Surrogate-model predictions

cerium (111) bonded to matlockite-structured lanthanum oxychloride (001) | ML-r2SCAN+rVV10 (remark: this method failed a lab check: a work of adhesion's change between two substrates) | interfacial cleavage energy 0.77 J/m2
P4/mbm Hf3Ge2 (100) deposited on Pm-3n tungsten (100) | ML-r2SCAN+rVV10 | work of separation (WoS) 4.91 J/m2
Fm-3m scandium dodecaboride (111) deposited on Fm-3m praseodymium dihydride (111) | ML-r2SCAN+rVV10 | work of separation (WoS) 3.11 J/m2
I4/mmm Sm2O2Te(102) on R-3m La2GeI2(0001) | ML-r2SCAN+rVV10 | work of separation (WoS) 0.25 J/m2
P63/mmc PtSb(10-10) on I4/mcm W5Si3(110) | ML-r2SCAN+rVV10 | work of separation (WoS) 2.64 J/m2
P4/mmm CoPt (001) deposited on Pmmn Cu3Al (001) | ML-r2SCAN+rVV10 | work of separation (WoS) 3.97 J/m2
P2/c lutetium tantalate (010) deposited on F-43m zinc sulfide (111)A | ML-r2SCAN+rVV10 | work of separation (WoS) 0.41 J/m2
P4/mmm NbRu (101) deposited on Fm-3m lithium iodide (100) | ML-r2SCAN+rVV10 (remark: this method failed a lab check: work of separation) | work of separation (WoS) 0.72 J/m2
I41md tantalum arsenide (103) deposited on I-42d copper gallium diselenide (110) | ML-r2SCAN+rVV10 (remark: this method failed a lab check: work of separation) | work of separation (WoS) 0.6 J/m2
Pnma PtSi(101) on I4/mcm TiSb2(101) | ML-r2SCAN+rVV10 | work of separation (WoS) 1.97 J/m2
I4/mmm Gd2BiO2 (101) deposited on Pm-3m cobalt aluminide (110) | ML-r2SCAN+rVV10 | work of separation (WoS) 1.52 J/m2
C2/m alumina (100) deposited on I-42d magnesium germanium phosphide (001) | ML-r2SCAN+rVV10 | work of separation (WoS) 0.49 J/m2